Estimated by a model fitted to DFT

compound  symmetry  case  theory  remark  result
4H-SiC  -  Au on C's site next to Cl on C's site  surrogate HSE06  -  binding energy with pair and constituents neutral 3.61 eV
beta-Si3N4  P63/m  interstitial C atom with one Se atom in place of a host N atom as its nearest neighbour  ML-predicted HSE06  -  binding energy with the Fermi level at the conduction band's bottom 0.11 eV
monoclinic Ga2O3  -  Sn on Ga's site next to W on Ga's site  ML-predicted HSE06  -  pair binding energy (Sn_Ga(+1) + W_Ga(0) → Sn_Ga–W_Ga(+1)) -0.06 eV
wurtzite AlN  P63mc  S on N's site next to Y on Al's site  ML-HSE06  shallow levels aren't counted  ε(0/-1) above the valence band maximum 5.6 eV
cubic BAs  F-43m  nearest-neighbour pair of O at a site normally held by As and a vacancy left by a missing B atom  ML-HSE06  shallow levels aren't counted  ε(0/-1) referenced to the valence band edge 0.56 eV
SiGe, ordered as zinc blende (the real alloy is random)  -  Bi on Si's site next to Se on Ge's site  estimated HSE06  -  neutral-state association energy 1.2 eV
WSe2  P63/mmc  Ru atom at an interstitial site in the +2 charge state, bulk 2H  surrogate r2SCAN  -  kinetic barrier to long-range diffusion 1.45 eV
germanium  -  Ta_Ge-F_i complex  ML-predicted HSE06  -  pair binding energy at total charge 0 0.7 eV
monoclinic HfO2  -  O at an interstitial site directly beside one Be atom in place of a host Hf atom  estimated HSE06  -  charge-conserving binding energy for Be_Hf(-2) + O_i(-2) → Be_Hf–O_i(-4) -0.3 eV
Si2N2O  -  Mn in interstitial configuration [+2], orthorhombic  ML-r2SCAN  -  migration barrier 0.4 eV
zinc-blende InP  -  interstitial K next to interstitial Na  estimated HSE06  -  association energy for K_i(+1) + Na_i(+1) → K_i–Na_i(+2) -0.27 eV
ZrSiO4  -  N in interstitial configuration [+1], zircon-type  ML-r2SCAN  -  migration barrier 1.76 eV
wurtzite GaN  P63mc  nearest-neighbor pair of a Mn atom at an interstitial site and a Fe_i interstitial  ML-predicted HSE06  shallow levels aren't counted  energy of the +3/+2 transition above the valence band top 1.1 eV
zinc-blende ZnS  -  Fe_Zn substitution next to Mg in place of one Zn atom  estimated HSE06  -  pair binding energy (Fe_Zn(0) + Mg_Zn(0) → Fe_Zn–Mg_Zn(0)) 0.1 eV
h-BN  P63/mmc  W on B's site next to interstitial Be  estimated HSE06  -  binding energy (positive if they attract) (W_B(+1) + Be_i(+2) → W_B–Be_i(+3)) -0.92 eV
alpha-quartz SiO2  -  As_O substitution next to substitutional B on the Si sublattice  estimated HSE06  -  pair binding energy at total charge +2 4.6 eV